Surrogate-model predictions for known or invented materials (not simulated directly).

- monoclinic Tl3Zn2PaS6 in No. 12: ML-DFT-r2SCAN predicted least direct gap 1.6 eV
- monoclinic CrSiSe3 in No. 11: ML-DFT-HSE06 predicted least direct gap 1.0 eV
- tetragonal Ba2YUO6 in No. 87: ML-DFT-HSE06 predicted least direct gap 4.0 eV
- tetragonal CaMgAsH in No. 129: ML-DFT-HSE06 predicted least direct gap 2.2 eV
- tetragonal Sr9O2F14 in No. 84: ML-DFT-HSE06 predicted least direct gap 5.8 eV
- Ag8Zn3Sc4HfF28 in P1: ML-DFT-HSE06 predicted least direct gap 2.7 eV
- triclinic C14H14ClNO in No. 2: ML-DFT-HSE06 predicted least direct gap 3.7 eV
- ScCdGa5Sb4S4 in Cmm2: ML-DFT-HSE06 predicted least direct gap 1.3 eV
- orthorhombic MgZnSb4 in No. 22: ML-DFT-HSE06 predicted least direct gap 1.0 eV
- orthorhombic Tl3YAlCl15 in No. 20: ML-DFT-r2SCAN predicted least direct gap 1.8 eV
- trigonal HgPdWO6 in No. 163: ML-r²SCAN+rVV10 predicted least direct gap 1.5 eV
- monoclinic YMgMnCrSO8 in No. 4: ML-r²SCAN+U predicted least direct gap 1.7 eV